Approximate values from a learned model for possibly hypothetical materials (not simulated directly)

We ran ML-r2SCAN+rVV10 on Ba6Sb2AsN (space group P21/c) and found that its volume is 38.2 Å³ per atom.